# Output of a DFT surrogate for known or invented materials

ML-HSE06 + spin-orbit coupling gives the junction between GeSn (Sn fraction 0.03125) and SiGe (Ge fraction 0.53125), pseudomorphic on Ge(110) (remark: this method failed a lab check) a hole barrier from the first layer into the second of 0.37 eV.
ML-HSE06 + spin-orbit coupling gives Al0.75Ga0.25Sb/In0.625Al0.375As on In0.5Al0.5As0.5P0.5(001) (remark: this method failed a lab check) a hole barrier from the first layer into the second of 0.79 eV.
ML-HSE06 + spin-orbit coupling predicts that the junction between AlGaAs (Al fraction 0.1875) and In₀.₉₃₇₅Al₀.₀₆₂₅As₀.₆₈₇₅P₀.₃₁₂₅, pseudomorphic on GaAs(001) (remark: this method failed a lab check) has a hole barrier from the first layer into the second of -0.23 eV.
ML-HSE06 + spin-orbit coupling gives the junction between ZnCdSe (Zn fraction 0.1875) and InAsP (P fraction 0.25), pseudomorphic on InP(001) (remark: this method failed a lab check) a hole barrier from the first layer into the second of -0.75 eV.
ML-HSE06 + spin-orbit coupling gives the junction between In₀.₁₈₇₅Al₀.₀₆₂₅Ga₀.₇₅Sb and InGaAs (In fraction 0.875), pseudomorphic on InP(001) (remark: this method failed a lab check) a hole barrier from the first layer into the second of 0.80 eV.
ML-HSE06 + spin-orbit coupling gives the junction between InAlN (In fraction 0.3125) and InGaN (In fraction 0.375), pseudomorphic on In₀.₀₆₂₅Ga₀.₉₃₇₅N(0001) (remark: this method failed a lab check) a hole barrier from the first layer into the second of -0.38 eV.
ML-HSE06 + spin-orbit coupling gives the junction between In₀.₈₁₂₅Al₀.₁₈₇₅As₀.₄₃₇₅P₀.₅₆₂₅ and Al₀.₁₂₅Ga₀.₈₇₅As₀.₈₁₂₅Sb₀.₁₈₇₅, pseudomorphic on GaP₀.₅Sb₀.₅(001) (remark: this method failed a lab check) a hole barrier from the first layer into the second of -0.38 eV.
ML-HSE06 + spin-orbit coupling gives the junction between InAsP (P fraction 0.9375) and InP, pseudomorphic on GaSb(001) (remark: this method failed a lab check) a hole barrier from the first layer into the second of 0.02 eV.
ML-HSE06 + spin-orbit coupling gives the junction between SiGe (Ge fraction 0.1875) and GeSn (Sn fraction 0.09375), pseudomorphic on Si(001) (remark: this method failed a lab check) a hole barrier from the first layer into the second of -1.07 eV.
ML-HSE06 + spin-orbit coupling predicts that the junction between In₀.₄₃₇₅Ga₀.₅₆₂₅As₀.₂₅P₀.₇₅ and AlGaAs (Al fraction 0.4375), pseudomorphic on InP(001) (remark: this method failed a lab check) has a hole barrier from the first layer into the second of -0.08 eV.
ML-HSE06 + spin-orbit coupling predicts that the junction between InGaSb (In fraction 0.4375) and AlSb, pseudomorphic on InAs(001) (remark: this method failed a lab check) has a hole barrier from the first layer into the second of 0.59 eV.
ML-HSE06 + spin-orbit coupling gives the junction between AlAsSb (Sb fraction 0.1875) and Ge, pseudomorphic on GaAs(001) (remark: this method failed a lab check) a hole barrier from the first layer into the second of -0.84 eV.
ML-HSE06 + spin-orbit coupling predicts that In0.3125Al0.3125Ga0.375As0.3125P0.6875/MgS0.8125Se0.1875 on Ge(110) (remark: this method failed a lab check) has a hole barrier from the first layer into the second of 2.02 eV.
ML-HSE06 + spin-orbit coupling predicts that the junction between In₀.₆₈₇₅Ga₀.₃₁₂₅As₀.₆₈₇₅Sb₀.₃₁₂₅ and AlGaSb (Al fraction 0.0625), pseudomorphic on In₀.₀₆₂₅Al₀.₉₃₇₅Sb(001) (remark: this method failed a lab check) has a hole barrier from the first layer into the second of -0.24 eV.
ML-HSE06 + spin-orbit coupling gives the junction between In₀.₃₇₅Ga₀.₆₂₅As₀.₆₂₅P₀.₃₇₅ and Al₀.₈₇₅Ga₀.₁₂₅As₀.₆₂₅Sb₀.₃₇₅, pseudomorphic on GaAs(001) (remark: this method failed a lab check) a hole barrier from the first layer into the second of -0.25 eV.
ML-HSE06 + spin-orbit coupling gives the junction between GaSb and InAlP (In fraction 0.6875), pseudomorphic on Zn₀.₁₂₅Cd₀.₈₇₅Se(001) (remark: this method failed a lab check) a hole barrier from the first layer into the second of 1.07 eV.
ML-HSE06 + spin-orbit coupling gives the junction between GaAsP (P fraction 0.4375) and AlAs₀.₆₂₅P₀.₂₅Sb₀.₁₂₅, pseudomorphic on GaAs(001) (remark: this method failed a lab check) a hole barrier from the first layer into the second of 0.25 eV.
ML-HSE06 + spin-orbit coupling gives the junction between GaAsP (P fraction 0.75) and AlGaAs (Al fraction 0.5), pseudomorphic on GaAs(001) (remark: this method failed a lab check) a hole barrier from the first layer into the second of 0.09 eV.
ML-HSE06 + spin-orbit coupling gives the junction between CdMgSe (Cd fraction 0.125) and InP, pseudomorphic on InAs(110) (remark: this method failed a lab check) a hole barrier from the first layer into the second of -1.24 eV.
ML-HSE06 + spin-orbit coupling gives the junction between SiGe (Ge fraction 0.5) and SiGe (Ge fraction 0.1875), pseudomorphic on Si(110) (remark: this method failed a lab check) a hole barrier from the first layer into the second of 0.34 eV.
ML-HSE06 + spin-orbit coupling gives the junction between InPSb (Sb fraction 0.4375) and HgCdSe (Hg fraction 0.4375), pseudomorphic on InAs(001) (remark: this method failed a lab check) a hole barrier from the first layer into the second of 0.67 eV.
ML-HSE06 + spin-orbit coupling gives the junction between ZnSe and AlGaAs (Al fraction 0.4375), pseudomorphic on GaAs(001) (remark: this method failed a lab check) a hole barrier from the first layer into the second of -0.71 eV.
ML-HSE06 + spin-orbit coupling predicts that GaAs0.3125Sb0.6875/Sn on GaAs(110) (remark: this method failed a lab check) has a hole barrier from the first layer into the second of 0.04 eV.
ML-HSE06 + spin-orbit coupling gives CdS0.3125Se0.625Te0.0625/In0.4375Al0.3125Ga0.25As on In0.6875Ga0.3125As(001) (remark: this method failed a lab check) a hole barrier from the first layer into the second of -0.66 eV.
ML-HSE06 + spin-orbit coupling gives the junction between InGaAs (In fraction 0.5) and InAs, pseudomorphic on InP(001) (remark: this method failed a lab check) a hole barrier from the first layer into the second of -0.14 eV.
ML-HSE06 + spin-orbit coupling predicts that the junction between GaAsP (P fraction 0.125) and HgMgS (Hg fraction 0.0625), pseudomorphic on GaAs(110) (remark: this method failed a lab check) has a hole barrier from the first layer into the second of 2.27 eV.
ML-HSE06 + spin-orbit coupling gives the junction between InGaAs (In fraction 0.4375) and In₀.₃₁₂₅Al₀.₀₆₂₅Ga₀.₆₂₅As₀.₈₁₂₅P₀.₁₈₇₅, pseudomorphic on InP(001) (remark: this method failed a lab check) a hole barrier from the first layer into the second of 0.01 eV.
ML-HSE06 + spin-orbit coupling predicts that the junction between GaSb and Zn₀.₃₁₂₅Cd₀.₆₈₇₅Se₀.₈₇₅Te₀.₁₂₅, pseudomorphic on InAs₀.₆₂₅Sb₀.₃₇₅(110) (remark: this method failed a lab check) has a hole barrier from the first layer into the second of 1.23 eV.
ML-HSE06 + spin-orbit coupling gives the junction between In₀.₆₈₇₅Al₀.₂₅Ga₀.₀₆₂₅As and Al₀.₄₃₇₅Ga₀.₅₆₂₅As₀.₁₂₅Sb₀.₈₇₅, pseudomorphic on AlP(001) (remark: this method failed a lab check) a hole barrier from the first layer into the second of -0.78 eV.
ML-HSE06 + spin-orbit coupling gives the junction between InAlAs (In fraction 0.1875) and CdMgS (Cd fraction 0.1875), pseudomorphic on Ge(110) (remark: this method failed a lab check) a hole barrier from the first layer into the second of 2.16 eV.
ML-HSE06 + spin-orbit coupling gives the junction between In₀.₆₈₇₅Al₀.₃₁₂₅As₀.₆₈₇₅P₀.₃₁₂₅ and InAlP (In fraction 0.75), pseudomorphic on AlP(001) (remark: this method failed a lab check) a hole barrier from the first layer into the second of 0.45 eV.
ML-HSE06 + spin-orbit coupling predicts that the junction between AlP and HgZnS (Hg fraction 0.5), pseudomorphic on GaAs(001) (remark: this method failed a lab check) has a hole barrier from the first layer into the second of 0.24 eV.